Estimated by a model fitted to DFT

compound; method; remark; ideal work of separation [J m-2]
tetragonal Fe2B(101) with a cubic PtAl(110) overlayer; ML-r2SCAN+rVV10; -; 3.7
orthorhombic Na2PtO2(001) with a rhombohedral CuGaO2(01-12) overlayer; ML-r2SCAN+rVV10; -; 0.81
tetragonal TaAs(103) with a C15 ScNi2(111) overlayer; ML-r2SCAN+rVV10; -; 3.03
Fm-3m LiCl(100) on P-43m Cu3VS4(100); ML-r2SCAN+rVV10; -; 0.45
P-3m1 TiTe2(0001) on I4/mmm Cs2HgO2(101); ML-r2SCAN+rVV10; this method failed a lab check: work of separation; 0.23
orthorhombic SrSnO3(010) with a tetragonal AlGaAs2(100) [zincblende (110)] overlayer; ML-r2SCAN+rVV10; -; 1.87
monoclinic ZrTe3(001) with a L12 ThRh3(100) overlayer; ML-r2SCAN+rVV10; -; 2.47
PbFCl-type LaSF(001) with a cubic Co2MnSi(110) overlayer; ML-r2SCAN+rVV10; this method failed a lab check: work of separation; 1.3
I-42d MgGeP2(001) on F-43m AlP(100); ML-r2SCAN+rVV10; -; 2.79
cubic SrTiO3(100) with a cubic RbAu(110) overlayer; ML-r2SCAN+rVV10; -; 0.8
tetragonal CuMnAs(100) with a hexagonal TaB2(10-12) overlayer; ML-r2SCAN+rVV10; -; 3.21
P213 RhSi(111) on Pm-3m TmIn3(111); ML-r2SCAN+rVV10; -; 3.02
hexagonal BaAgP(10-10) with a trigonal IrGe4(10-11) overlayer; ML-r2SCAN+rVV10; this method failed a lab check: work of separation; 0.98
InSe(0001) [P63/mmc] with a monoclinic BiSe2(10-1) overlayer; ML-r2SCAN+rVV10; -; 0.25
orthorhombic ScAlN2(110) [wurtzite (10-10)] with a trigonal SiTe2(0001) overlayer; ML-r2SCAN+rVV10; this method failed a lab check: work of separation; 0.66
fcc Cu(100) with a cubic TiW(100) [bcc (100)] overlayer; ML-r2SCAN+rVV10; -; 3.46
Ce(111) on a Hf-terminated orthorhombic perovskite-structured SrHfO3(010) substrate; ML-r2SCAN+rVV10; this method failed a lab check: a work of adhesion's change between two substrates; 1.78
trigonal SrZn2As2(10-11) with an orthorhombic VB(010) overlayer; ML-r2SCAN+rVV10; this method failed a lab check: work of separation; 2.15
WC-type MoP(0001) with an orthorhombic Ni3B(010) overlayer; ML-r2SCAN+rVV10; -; 5.09
hexagonal CdS(11-20) with a tetragonal PtS(001) overlayer; ML-r2SCAN+rVV10; -; 0.9
TiN(001) on a rock salt-structured HfN(110) substrate; ML-r2SCAN+rVV10; this method has passed no lab check, and failed one on pairs that react; 2.44
wurtz-stannite Cu2MgSiS4(010) with a hexagonal Ti(10-10) overlayer; ML-r2SCAN+rVV10; this method failed a lab check: work of separation; 2.4
monoclinic TaTe2(20-1) with a cubic RuAl(111) overlayer; ML-r2SCAN+rVV10; -; 1.92
cubic PbTiO3(110) with an orthorhombic Sr3GeO(100) overlayer; ML-r2SCAN+rVV10; -; 1.4